Estimates, from a fitted model

Reminder to self: ML-estimated band gap of AgScTe2 = 0.70 eV.